Within ML-r2SCAN+rVV10, Hf2Te3O in P-3m1 is found to have a reflectance (λ = 650 nm) of 42.0 %.